Machine-learning estimates, not calculations

zinc-blende GaP, first-neighbour pair formed by a vacancy left by a missing P atom and the Ba-on-Ga substitution by surrogate HSE06 -> binding energy evaluated at mid-gap 2.18 eV
monoclinic HfO2, C_O-Ni_Hf pair by ML-HSE06 -> complex binding energy with E_F at the conduction band's bottom -1.11 eV